Estimates for ideal, clean interfaces

Fm-3m Ag(100) on I4/mcm TlInSe2(211) was studied in estimated r2SCAN+rVV10 (remark: this method failed a lab check: work of separation), where its work per unit area to separate the interface into two free surfaces equals 0.94 J/m².
Al3Sc (111) on top of BaWO4 (101) was studied in estimated r2SCAN+rVV10 (remark: this method failed a lab check: a work of adhesion's change between two substrates), where its reversible work per unit area to separate the interface into two free surfaces equals 0.62 J/m².
the Ta (110)/Nb2C (100) interface was studied in estimated r2SCAN+rVV10, where its work per unit area to separate the interface into two free surfaces equals 3.84 J/m².
Within estimated r2SCAN+rVV10, the YSF (10-10)/MgO (100) interface is found to have a work per unit area to separate the interface into two free surfaces of 0.51 J/m².
Within estimated r2SCAN+rVV10, the ThGe (100)/Hf5Te4 (110) interface is found to have a work per unit area to separate the interface into two free surfaces of 1.22 J/m².
the PtCoO2 (0001)/LaBO3 (100) interface was studied in estimated r2SCAN+rVV10 (remark: this method failed a lab check: work of separation), where its work per unit area to separate the interface into two free surfaces equals 2.39 J/m².
Within estimated r2SCAN+rVV10, the LaPt2 (110)/trigonal Si3N4 (10-10) interface (remark: this method failed a lab check: work of separation) is found to have a work per unit area to separate the interface into two free surfaces of 3.34 J/m².
Within estimated r2SCAN+rVV10, Pm-3m TiRe(110) on Pa-3 RuTe2(110) (remark: this method failed a lab check: work of separation) is found to have a work per unit area to separate the interface into two free surfaces of 3.35 J/m².
Y (0001) on top of Y2Si2O7 (110) was studied in estimated r2SCAN+rVV10 (remark: this method failed a lab check: a work of adhesion's change between two substrates), where its reversible work per unit area to separate the interface into two free surfaces equals 1.42 J/m².
the BaNb7O9 (001)/Au (110) interface was studied in estimated r2SCAN+rVV10, where its work per unit area to separate the interface into two free surfaces equals 1.39 J/m².
Within estimated r2SCAN+rVV10, the MgB2 (10-11)/W2B (101) interface is found to have a work per unit area to separate the interface into two free surfaces of 3.99 J/m².
Within estimated r2SCAN+rVV10, P42/mnm NiF2(110) on I-42d AgGaSe2(101) is found to have a work per unit area to separate the interface into two free surfaces of 0.7 J/m².
Within estimated r2SCAN+rVV10, the Ni3Si (110)/NiSi2 (111) interface is found to have a work per unit area to separate the interface into two free surfaces of 4.72 J/m².
the LiTl (111)/Ta2C (0001) interface was studied in estimated r2SCAN+rVV10, where its work per unit area to separate the interface into two free surfaces equals 2.56 J/m².
Pnma TlAgTe(100) on R-3 ZnPtF6(01-12) was studied in estimated r2SCAN+rVV10, where its work per unit area to separate the interface into two free surfaces equals 0.6 J/m².
Within estimated r2SCAN+rVV10, the Ti3AlC2 (0001)/Au2O3 (010) interface (remark: this method failed a lab check: work of separation) is found to have a work per unit area to separate the interface into two free surfaces of 8.61 J/m².
I41/amd MoB(001) on Fd-3m YNi2(100) was studied in estimated r2SCAN+rVV10, where its work per unit area to separate the interface into two free surfaces equals 4.06 J/m².
Within estimated r2SCAN+rVV10, Au(001) on C(001) (diamond structure) (remark: this method failed its lab check) is found to have a reversible work per unit area to separate the interface into two free surfaces of 2.25 J/m².
the ScGe (001)/NbO (100) interface was studied in estimated r2SCAN+rVV10, where its work per unit area to separate the interface into two free surfaces equals 2.71 J/m².
Within estimated r2SCAN+rVV10, the Li (110)/Pd (111) interface is found to have a work per unit area to separate the interface into two free surfaces of 3.15 J/m².
the ZrTe2 (0001)/NiSi (001) interface was studied in estimated r2SCAN+rVV10, where its work per unit area to separate the interface into two free surfaces equals 0.78 J/m².
Fm-3m Ca(111) on P4/nmm LaOF(101) was studied in estimated r2SCAN+rVV10 (remark: this method failed a lab check: work of separation), where its work per unit area to separate the interface into two free surfaces equals 1.12 J/m².
Within estimated r2SCAN+rVV10, the CoSi2 (110)/MgB2 (10-11) interface is found to have a work per unit area to separate the interface into two free surfaces of 2.81 J/m².
the Ta2GaC (0001)/LaNi2 (111) interface was studied in estimated r2SCAN+rVV10, where its work per unit area to separate the interface into two free surfaces equals 3.4 J/m².